Estimated by a model fitted to DFT

The Nb_{Hf}–Fᵢ complex in monoclinic HfO₂ (P2₁/c) was studied in ML-predicted DFT-HSE06 (remark: shallow levels aren't counted), where its acceptor level (0/−) above Ev equals 3.97 eV.
Within estimated DFT-HSE06, the C_{N}–Cuᵢ complex in GaN (remark: shallow levels aren't counted) is found to have a donor level (+/0) above Ev of 1.04 eV.